Predictions of a model fitted to DFT for known or invented materials (not calculations).

With ML-HSE, we obtain for the (001) face of Na2SO4 (Fddd, orthorhombic) (from the bulk band edges) an ionization energy of 8.21 eV.

With ML-r²SCAN, we obtain for the (001) face of BiClF2 (P2_1/m, monoclinic) (from the bulk band edges) an ionization energy of 8.25 eV.

With ML-r²SCAN, we obtain for the (102) face of BaNiO2 (barium nickel oxide) (Pnma, orthorhombic) (from the bulk band edges) an ionization energy of 3.43 eV.

With ML-HSE, we obtain for the (10-2) surface of KTaW5S12 (Pm) (from the bulk band edges) an ionization energy of 4.85 eV.

Calculations on the (100) face of Mg2Ti3CdO9 (magnesium titanium cadmium oxide) (Immm, orthorhombic) (from the bulk band edges) with ML-HSE yield an ionization energy of 7.35 eV.

Calculations on the (10-17) surface of K4CdCl6 (R-3c) (from the bulk band edges) with ML-HSE yield an ionization energy of 7.01 eV.

Calculations on the (011) face of Mg(SbC3)2·2H2O (P2_1/c, monoclinic) (from the bulk band edges) with ML-HSE yield an ionization energy of 5.64 eV.

With ML-HSE, we obtain for the (201) surface of SrBSbO4 (P-1) (from the bulk band edges) an ionization energy of 6.32 eV.

With ML-r2SCAN+U, we obtain for the (001) face of Be2Al2FeGe2O10 (P-1, triclinic) (from the bulk band edges) an ionization energy of 5.63 eV.

With ML-r2SCAN+U, we obtain for the (110) surface of Hg2WO4 (C2/c) (from the bulk band edges) an ionization energy of 6.70 eV.

Calculations on the (100) face of RbHfF5 (rubidium hafnium fluoride) (P2_1/c, monoclinic) (from the bulk band edges) with ML-r²SCAN yield an ionization energy of 7.90 eV.

With ML-HSE, we obtain for the (110) surface of TiSiO4 (I41/a) (from the bulk band edges) an ionization energy of 9.09 eV.

Calculations on the (11-20) face of LaGaTeO6 (P312, trigonal) (from the bulk band edges) with ML-r²SCAN yield an ionization energy of 7.72 eV.

With ML-r²SCAN, we obtain for the (10-12) face of CuF2 (copper fluoride) (P6_3mc, hexagonal) (from the bulk band edges) an ionization energy of 7.57 eV.

Calculations on the (213) surface of CaGd2Te4 (I-42d) (from the bulk band edges) with ML-r2SCAN+rVV10 yield an ionization energy of 4.91 eV.

Calculations on the (001) face of LaBi3TeO8 (Cm, monoclinic) (from the bulk band edges) with ML-r²SCAN yield an ionization energy of 5.20 eV.

With ML-HSE, we obtain for the (001) surface of ZnIn2SeO3 (P2/m) (from the bulk band edges) an ionization energy of 6.79 eV.

With ML-HSE, we obtain for the (102) surface of Na2InGaSn4 (I-42d) (from the bulk band edges) an ionization energy of 3.92 eV.

With ML-r²SCAN, we obtain for the (121) face of PtS (platinum sulfide) (P4_2/m, tetragonal) (from the bulk band edges) an ionization energy of 5.77 eV.

With ML-r²SCAN, we obtain for the (110) surface of YPdBi (F-43m) (from the bulk band edges) an ionization energy of 3.57 eV.

Calculations on the (111) face of CaCu2O3 (calcium copper oxide) (Cmmm, orthorhombic) (from the bulk band edges) with ML-r²SCAN yield an ionization energy of 4.79 eV.

With ML-HSE, we obtain for the (10-10) face of AgScS2 (silver scandium sulfide) (P-3m1, trigonal) (from the bulk band edges) an ionization energy of 6.47 eV.

With ML-HSE, we obtain for the (0001) surface of Mg2Pt3O8 (R-3m) (from the bulk band edges) an ionization energy of 6.13 eV.

Calculations on the (10-14) face of YCuO3 (yttrium copper oxide) (R-3c, rhombohedral) (from the bulk band edges) with ML-HSE yield an ionization energy of 7.18 eV.